At the ML-DFT-r2SCAN level, PaY2C2 (P-3m1, No. 164) shows an average linear thermal expansion coefficient at 300 K of 7.0 ppm/K.